A fitted model's guesses for materials that may not exist (not calculations):

We ran ML-DFT (r2SCAN) on La2CuPt7 (P4mm) and found that its Pugh ratio (K/G) is 3.10.
When DyNi3Ga6 (Pmmn) is calculated with ML-DFT (r2SCAN), the Pugh ratio (K/G) is 1.95.